film of lead sulfide (100) on IGZO(11-20) by ML-r2SCAN+rVV10 with HSE06 band edges -> band offset VBM(PbS) − VBM(InGaZnO4) 2.31 eV
Rb6OBr3 (space group R-3c) by ML-r2SCAN+rVV10 -> formation energy from the elements -1.50 eV/atom
TaAlCr6Au4 (space group P-31m) by ML-r²SCAN -> bulk modulus B 128 GPa
Ti4Ru2O (space group Fd-3m), (311) surface by ML-r²SCAN -> specific surface energy 2.32 J m⁻²
Ca4Cd3Sn2AsI9 (space group Cm) by ML-HSE06 -> predicted bandgap 1.16 eV
CdSnTe2 (space group I-42d) by ML-r2SCAN+rVV10 -> electron band mass 0.30 m0
Mg2Rh2Te (space group C2/c), neutral vacant Mg site (Va_Mg), Mg-rich by ML-r²SCAN -> defect formation enthalpy ΔHf 1.75 eV
ruthenium aluminide/Ga2AsSb(001) interface by ML-r²SCAN -> interface energy 0.93 J m⁻²
Ba8Sr8Al7Ga (space group P-6c2) by ML-r²SCAN -> formation energy from the elements -0.18 eV/atom
ScGa35N36 (space group P3m1), interstitial N by ML-r2SCAN with HSE06 band edges (remark: further charges may be stable) -> acceptor level (0/−) above Ev 2.49 eV
film of sodium oxide (110) on Al5C3N(0001) by ML-r2SCAN+rVV10 with HSE06 band edges -> band offset VBM(Na2O) − VBM(Al5C3N) -2.20 eV
(110) Mo3Sn surface (space group Cmcm) by ML-r²SCAN -> vacuum work function 4.61 eV